According to ML-DFT-r2SCAN, monoclinic Sr8AuFe2 (C2/m, monoclinic) has a product of resistivity and mean free path of 54.3 ×10⁻¹⁶ Ω m².
According to ML-DFT-r2SCAN, tetragonal V46PbBi (P4/mmm, tetragonal) has a product of resistivity and mean free path of 11.3 ×10⁻¹⁶ Ω m².